Estimates from a network trained on simulations (not first-principles results).

We ran ML-PBEsol+U on BaRu2O6 (P-31m, trigonal) and found that its low-frequency dielectric constant is 20.3.
When Rb3La2YO6 (C2/m) is calculated with ML-DFT (r2SCAN), the low-frequency dielectric constant is 18.5.
When TmBi2O4Br (P-6, hexagonal) is calculated with ML-DFT (r2SCAN), the low-frequency dielectric constant is 25.7.
We ran ML-DFT (r2SCAN) on Gd2Y4Mo3O18 (P-1) and found that its low-frequency dielectric constant is 17.3.
When Ge2Te3 (C2/c, monoclinic) is calculated with ML-r2SCAN+rVV10, the low-frequency dielectric constant is 12.8.
We ran ML-r2SCAN+U and HSE06 on DyMg3Mn2Se4O15 (R3, rhombohedral) and found that its low-frequency dielectric constant is 9.0.
We ran ML-DFT (r2SCAN) on Fe3Rh7O15 (P63/mcm) and found that its low-frequency dielectric constant is 16.7.
When RaWTiO5F2 (P21/c, monoclinic) is calculated with ML-DFT (r2SCAN), the low-frequency dielectric constant is 25.7.